These calculated values have been blurred a little, so none is exact.

Modelling W migration by the interstitial mechanism in Sc2O3 (Ia-3, bixbyite, charge +2, unpaired electrons: 2) with approximate HSE06, one finds that the migration barrier (in all three dimensions) is 2.78 eV.
For a system consisting of migration of the fluorine interstitial in hcp titanium (P6_3/mmc), the approximate r²SCAN migration barrier (in all three dimensions) is 1.48 eV.
The approximate HSE06 migration barrier (in all three dimensions) for Ni migration by the vacancy mechanism in MgO (Fm-3m, rock-salt, on Mg's site, paired with a vacancy of Mg, charge -2, unpaired electrons: 2) is 2.0 eV.
Next is migration of the beryllium interstitial in α-quartz silica (P3_221, doubly positive), where approximate HSE06 puts the migration barrier (along [0 0 1]) at about 0.59 eV.
The approximate r²SCAN value of the migration barrier (in all three dimensions) for As migration by the interstitial mechanism in In2O3 (Ia-3, bixbyite, charge +3) is 1.83 eV.
With the approximate r²SCAN functional, the migration barrier (in all three dimensions) for silicon-vacancy-assisted migration of silicon-site sulfur in 3C-silicon carbide (F-43m, singly positive, unpaired electrons: 1) works out to 5.77 eV.
For the migration barrier (in all three dimensions) for iridium-vacancy-assisted migration of iridium-site aluminum in iridium, the approximate r²SCAN value is 2.57 eV.
Method: approximate r²SCAN; property: migration barrier (within the (0 0 1) plane); structure: Mn migration by the interstitial mechanism in SnO (P4/nmm, tetragonal, charge +2, unpaired electrons: 5); value: about 0.51 eV.
Approximate r²SCAN | silver-vacancy-assisted migration of silver-site rhenium in silver (remark: The lowest form has the vacancy as far from the guest as the definition allows, so they may repel, and be kept together only by the definition) | migration barrier (in all three dimensions) | 1.03 eV
